Machine-learning estimates for real and hypothetical materials (not first-principles results).

[ML-DFT-r2SCAN] KRbSrMo₂O₈(101) slab (P2₁): surface energy = 0.3 J/m2
[ML-DFT-r2SCAN] RhPdGe(100) slab (Pnma): surface energy = 1.5 J/m2
[ML-r²SCAN+rVV10] TlSc₃N₂(10-11) slab (P6₃/mmc): surface energy = 1.7 J/m2
[ML-DFT-r2SCAN] HfTi₂SnO₇(11-4) slab (Cm): surface energy = 0.8 J/m2
[ML-r²SCAN+rVV10] Y₄IrTe₃(101) slab (I4/mmm): surface energy = 0.8 J/m2
[ML-r²SCAN+U] Ba2FeWO6 (Immm), (310) surface: surface energy = 0.9 J/m2
[ML-DFT-r2SCAN] ZrTa₃C₄(100) slab (Pm-3m): surface energy = 1.7 J/m2
[ML-r²SCAN+rVV10] CuZnSiPSe₂(101) slab (I-42d): surface energy = 0.7 J/m2